ML estimates for materials that may not exist (not calculations)

[ML-r2SCAN] LiCdGaAu₄N in I4mm, (112) surface: E_surf = 0.7 J m-2
[ML-r2SCAN] amorphous Zr67Al33 oxynitride with 50% N (remark: a learned potential made the glass): ε(0) = 23
[ML-r2SCAN] MgBa₂(AsO₄)₂ in P2₁/c, (011) surface: ionization energy = 5.7 eV
[ML-r2SCAN] Th-Ni-Zn compound ThNi₂Zn₉ in I4₁/amd: formation energy = -0.3 eV/atom
[ML-r2SCAN] Cd3TeSe2 in P3m1: optical dielectric constant = 7.0
[ML-DD-RSH-CAM] Sr₂Si₃O₈ in P4₃32, P atom occupying a Si lattice site (remark: further charges may be stable): (0/+1) defect level above the top of the valence band = 7.0 eV
[ML-r2SCAN] O₂Ge₂B in Cmcm, (150) surface: E_surf = 0.6 J m-2
[ML-r2SCAN] Tb3RhO6 in Cmc21: effective mass of electrons = 10 m0
[ML-r2SCAN] Cr-Ni-Ga compound Cr₂Ni₂Ga in P4/mbm, neutral Cr monovacancy, Cr-rich growth conditions: defect formation energy = 1.2 eV
[an ML model of the study of adsorption in HSE06+D4 (starting from r2SCAN's structures)] Ni₃Cr₆AlSn₂Sb₆ in Cmcm, (010) surface: HSE06-D4 Ead of F = -0.8 eV
[ML-r2SCAN] Sr6Bi2P3N2 in C2: electrical resistivity at 300 K = 118 uOhm cm
[ML-r2SCANh] ErTiO₃Br in C2/m: formation energy = -3.4 eV/atom
[ML-HSE06 on a learned potential's paths] C₁₈H₁₅ClN₂ in P1̄, interstitial N (Nᵢ) diffusion, ion charge: 1, path: the easiest: activation energy for migration = 0.8 eV
[ML-r2SCAN] strontium indium rhodium oxide Sr₂InRh₃O₈ in R3m: effective mass of electrons = 1.2 m0
[ML-HSE06] Fr4CsHgRhF12 in C2: predicted band-gap energy = 2.0 eV
[ML-r2SCAN and r2SCAN+rVV10] Sb2Te2Se in Imm2: optical dielectric constant = 32
[ML-r2SCAN+rVV10] C in P6₃/mmc, Sc in dilute solid solution: enthalpy of solution from the pure element = 5.1 eV
[ML-HSE06] Hf₂Sn₂GeSeO₉ in Cmc2₁: predicted band-gap energy = 2.7 eV
[ML-r2SCAN with hybrid band edges] GaN with an a-MgO₀.₈₆N₀.₁ overlayer (remark: a learned potential made the glass; this method failed a lab check): conduction-band offset (Mg₁O₀.₈₆N₀.₁ minus GaN) = 0.4 eV
[ML-PBEsol] Be2Al4ZnP2 in Pm: electrical resistivity at 300 K = 17 uOhm cm
[ML-r2SCAN] RhPb–ZnTe(110) interface: specific interface energy γi = 0.5 J m-2
[ML-r2SCAN] a-SiO₂/a-HfO₂ interface with Pr–B oxide interlayer (cation ratio 75:25) (remark: a learned potential made the glass; this method failed a lab check; the HfO2 is largely crystalline): Vth change = -0.51 V
[ML-r2SCAN with HSE06's shift] Ge₀.₄₉Sb₀.₂₈Se₀.₂₃ glass (remark: a learned potential made the glass; this method failed a lab check): predicted Tauc band gap = 0.3 eV
[ML-r2SCAN+U] SrMn(SeO₄)₂ in R3̄: rigidity modulus = 28 GPa